## Ca3Al8Bi (space group P3m1)
ML-r2SCAN meta-GGA results
predicted band gap: 0.00 eV

## SiCSb₄ (space group I422)
ML-r2SCAN meta-GGA results
predicted band gap: 0.00 eV